Values estimated by a neural network for materials that may not exist:

formula; symmetry; theory; valence-band separation Ev1 − Ev2 within the VBM spin channel [eV]
PdRe2Cs2Cl10; I212121, orthorhombic; ML-r2SCAN+rVV10; 0.018
Zn3Cu3P4O16; P21/c, monoclinic; ML-r²SCAN; 0.003
TiCr2Sc2O8; C2/m, monoclinic; ML-r²SCAN; 0.040
CeCN2F; Cmcm, orthorhombic; ML-r²SCAN; 0.000